Properties predicted by machine learning.

HfN(100)/single-layer Bi2Se3 by ML-r2SCAN+rVV10 with HSE06 band edges (remark: this method failed a lab check) → electron barrier -0.88 eV
Mo(100)/single-layer ZrS3 by ML-r2SCAN+rVV10 with HSE06 band edges (remark: this method failed a lab check) → electron barrier -0.02 eV
monolayer WSi2N4 on Td-MoTe2 by ML-r2SCAN+rVV10 with HSE06 band edges (remark: this method failed a lab check) → electron barrier 1.68 eV
Ti2CCl2/single-layer GeS by ML-r2SCAN+rVV10 with HSE06 band edges (remark: this method failed a lab check) → electron barrier 1.59 eV